Machine-learning estimates, not calculations

GeO2 (P42/mnm), Ga_i in the +1 charge state, rutile by ML-estimated r2SCAN → diffusion barrier 0.55 eV
zinc-blende GaAs, Cd on Ga's site next to P on Ga's site by surrogate HSE06 (remark: shallow levels aren't counted) → +1/-1 level relative to the VBM 1.12 eV
zinc-blende InP, first-neighbour pair formed by an extra F atom between lattice sites and the In vacancy by surrogate HSE06 (remark: shallow levels aren't counted) → energy of the -1/-2 transition below the conduction band bottom 0.46 eV
TiO2 (P42/mnm), Lu_Ti with a neighbouring V_Ti, q = -5, rutile by estimated r2SCAN → energy barrier for diffusion (excluding formation) 2.1 eV
HfO2 (Pca21), Ag-on-Hf substitution next to Zr occupying one Hf site by ML-HSE06 → pair binding energy at total charge +2 0.05 eV
β-Ga2O3, interstitial Co atom in the 0 charge state by ML-estimated r2SCAN → migration enthalpy 0.15 eV
wurtzite ZnO, interstitial Cr and the Ca_Zn substitutional defect side by side by estimated HSE06 → association energy for Ca_Zn(0) + Cr_i(0) → Ca_Zn–Cr_i(0) 0.11 eV
diamond, As on C's site next to Bi on C's site by ML-estimated HSE06 (remark: shallow levels aren't counted) → E(0/-1) − E_VBM 4.78 eV